Q: What does ML-r2SCAN, quasi-harmonic to first order give for tetragonal YHf3Zn2Pd14 (P4/mmm, No. 123)?
A: The mean linear thermal expansion at 300 K by r2SCAN is 11 10⁻⁶/K.